Estimates, from a fitted model

ML-estimated transverse sound velocity [km/s]:
titanium aluminum oxide Ti₂AlO (space group P6₃/mmc): 4.50
indium aluminum arsenide In₀.₁Al₀.₉As: 3.14
silver aluminum carbide Ag₃AlC₂: 2.35
Y-Co compound Y₂Co: 1.60
TmAg0.86Co0.14Sb: 2.09
europium chromium sulfide Eu₆Cr₂S₁₀: 2.49
Ge₀.₀₈Si₀.₉₂C₁.₀₁₇B₀.₀₁₅: 7.3
Na₂PbBr₂Cl₄: 1.34
Si₄Sb₁₁.₄Sn₀.₆: 2.04
TiTe₃Ir: 1.78